Neural-network predictions for materials that may not exist (not first-principles results).

ML-r2SCAN run on MnIr4Al5 in Fd-3m finished: elastic constant (C44) = 135.8 GPa
ML-r2SCAN run on Hf4AuTe in P4/mmm finished: elastic constant (C44) = 53.4 GPa
ML-r2SCAN run on Cr3Mg in I4/mmm finished: elastic constant (C44) = 88.2 GPa
ML-r2SCAN run on Y2HfIn9 in P4/mmm finished: elastic constant (C44) = 26.5 GPa
ML-r2SCAN run on Ca6RhZn in Amm2 finished: elastic constant (C44) = 13.2 GPa
ML-r2SCAN run on Sc3Al3In4Rh2 in Pmm2 finished: elastic constant (C44) = 52.0 GPa
ML-r2SCAN+rVV10 run on Mg3As4 in Fdd2 finished: elastic constant (C44) = 22.8 GPa
ML-r2SCAN run on Sc5Se3S in P6_3/mcm finished: elastic constant (C44) = 51.0 GPa